Surrogate-model predictions

{"compound": "V3Sb(111) (Pm-3n) on a platinum silicide (100) (Pnma) substrate", "method": "ML-predicted r2SCAN+rVV10", "work of separation W_sep [J m⁻²]": 4.3}
{"compound": "Pm-3m TlBr(110) on Pnma Sb2Se3(101)", "method": "ML-predicted r2SCAN+rVV10", "work of separation W_sep [J m⁻²]": 0.26}
{"compound": "Cmcm Nb2B3(111) on Im-3m Nb(111)", "method": "ML-predicted r2SCAN+rVV10", "work of separation W_sep [J m⁻²]": 4.19}
{"compound": "neodymium monosulfide (100) (Fm-3m) on a Sr2Nb5O9(001) (P4/mmm) substrate", "method": "ML-predicted r2SCAN+rVV10", "work of separation W_sep [J m⁻²]": 2}
{"compound": "BiAlO3(11-20) (R3c) on a potassium magnesium fluoride (110) (Pm-3m) substrate", "method": "ML-predicted r2SCAN+rVV10", "work of separation W_sep [J m⁻²]": 1.84}
{"compound": "Cmcm CaAg(010) on Pm-3m CoGa(110)", "method": "ML-predicted r2SCAN+rVV10", "work of separation W_sep [J m⁻²]": 1.95}
{"compound": "Pm-3m YbHg(110) on P-421c Pd4Se(100)", "method": "ML-predicted r2SCAN+rVV10", "work of separation W_sep [J m⁻²]": 3.3}
{"compound": "lanthanum niobate (010) (C2/c) on an argon(111) (Fm-3m) substrate", "method": "ML-predicted r2SCAN+rVV10", "work of separation W_sep [J m⁻²]": 0.15}
{"compound": "zirconium pentatelluride (010) (Cmcm) on a Cu2HgSiSe4(010) (Pmn21) substrate", "method": "ML-predicted r2SCAN+rVV10", "remark": "this method failed a lab check: work of separation", "work of separation W_sep [J m⁻²]": 0.25}
{"compound": "lanthanum monotelluride (100) (Fm-3m) on a NbRuSb(110) (F-43m) substrate", "method": "ML-predicted r2SCAN+rVV10", "remark": "this method failed a lab check: work of separation", "work of separation W_sep [J m⁻²]": 1.55}
{"compound": "dizirconium silicide (101) (I4/mcm) on an yttrium fluoride (010) (Pnma) substrate", "method": "ML-predicted r2SCAN+rVV10", "remark": "this method failed a lab check: work of separation", "work of separation W_sep [J m⁻²]": 0.91}
{"compound": "film of rhenium(0001) on tungsten carbide-structured tantalum nitride (10−10)", "method": "ML-predicted r2SCAN+rVV10", "remark": "this method has passed no lab check, and failed one on pairs that react", "work of separation W_sep [J m⁻²]": 3.15}
{"compound": "P-4m2 InGaSb2(100) [zincblende (110)] on R-3m RbNdS2(10-14)", "method": "ML-predicted r2SCAN+rVV10", "work of separation W_sep [J m⁻²]": 0.4}
{"compound": "niobium tetratelluride (100) (P4/mcc) on a Mo3Al2C(110) (P4132) substrate", "method": "ML-predicted r2SCAN+rVV10", "work of separation W_sep [J m⁻²]": 1.55}
{"compound": "P42/m PdS(110) on F-43m BP(110)", "method": "ML-predicted r2SCAN+rVV10", "work of separation W_sep [J m⁻²]": 1.4}
{"compound": "Cmcm SrSn(010) on I41/amd MoB(001)", "method": "ML-predicted r2SCAN+rVV10", "work of separation W_sep [J m⁻²]": 1.5}
{"compound": "molybdenum dioxide (001) (P42/mnm) on a ScAlN2(010) (Pmc21) [wurtzite (10-10)] substrate", "method": "ML-predicted r2SCAN+rVV10", "remark": "this method failed a lab check: work of separation", "work of separation W_sep [J m⁻²]": 2.81}
{"compound": "NdHg(100) (Pm-3m) on a strontium hafnate (010) (Pnma) substrate", "method": "ML-predicted r2SCAN+rVV10", "remark": "this method failed a lab check: work of separation", "work of separation W_sep [J m⁻²]": 1.65}
{"compound": "P6/mmm ThNi2(0001) on P-3m1 CaI2(0001)", "method": "ML-predicted r2SCAN+rVV10", "remark": "this method failed a lab check: work of separation", "work of separation W_sep [J m⁻²]": 0.41}
{"compound": "Cu3Al(001) (Pmmn) on a potassium iodide (100) (Fm-3m) substrate", "method": "ML-predicted r2SCAN+rVV10", "remark": "this method failed a lab check: work of separation", "work of separation W_sep [J m⁻²]": 0.45}
{"compound": "calcium(110) (Fm-3m) on a tungsten diboride (0001) (P63/mmc) substrate", "method": "ML-predicted r2SCAN+rVV10", "work of separation W_sep [J m⁻²]": 2.48}
{"compound": "ZrW2(110) (Fd-3m) on a Pd3B(001) (Pnma) substrate", "method": "ML-predicted r2SCAN+rVV10", "work of separation W_sep [J m⁻²]": 4.7}
{"compound": "Pm-3m AuZn(110) on R-3m NaRhO2(10-14)", "method": "ML-predicted r2SCAN+rVV10", "remark": "this method failed a lab check: work of separation", "work of separation W_sep [J m⁻²]": 1.86}
{"compound": "protactinium(110) (I4/mmm) on a Ta5B6(010) (Cmmm) substrate", "method": "ML-predicted r2SCAN+rVV10", "work of separation W_sep [J m⁻²]": 4.66}